Values estimated by a neural network for known or invented materials (not calculations):

Within ML-HSE06, Sm₂AlSe (Cmcm) (remark: 4f levels left out) is found to have an estimated band gap of 0.00 eV.
K6Li6Te3Se2S (P63mc) was studied in ML-HSE06, where its estimated band gap equals 3.21 eV.
Mg6Bi2AsSc (Fm-3m) was studied in ML-HSE06, where its estimated band gap equals 0.00 eV.
PdIn2AsSe2 (Imm2) was studied in ML-HSE06, where its estimated band gap equals 0.00 eV.
C₁₂H₈Br₂N₂O₂ (P2₁/c) was studied in ML-HSE06, where its estimated band gap equals 3.63 eV.
Li₃S₂ (R3̄) was studied in ML-HSE06, where its estimated band gap equals 3.00 eV.
C₁₄H₁₄AgBr₅O₃ (Amm2) was studied in ML-HSE06, where its estimated band gap equals 3.58 eV.
BH30C20N3 (P4/nmm) was studied in ML-HSE06, where its estimated band gap equals 4.24 eV.
SrLu2MnZn2O5 (P1) was studied in an ML model of an optimally tuned hybrid with spin-orbit coupling, where its estimated band gap equals 1.83 eV.
Within ML-GW (G0W0 from r2SCAN), C₁₃H₁₄N₂O₃ (P2₁) is found to have an estimated band gap of 5.42 eV.
Within ML-PBE0, Ca15SrO4F24 (Cm) is found to have an estimated band gap of 6.50 eV.
Within ML-HSE06, LiCu2PSe4 (I-42m) is found to have an estimated band gap of 1.80 eV.
Within ML-HSE06, Al(CO3)(O2) (P1) is found to have an estimated band gap of 4.11 eV.
Mo₂Se₉ (P1̄) was studied in ML-GW (G0W0 from r2SCAN), where its estimated band gap equals 1.68 eV.
Cs4AgCl5 (I4/m) was studied in ML-HSE06, where its estimated band gap equals 4.61 eV.
CsNaZnHgS₃ (Amm2) was studied in ML-HSE06 with spin-orbit coupling, where its estimated band gap equals 2.75 eV.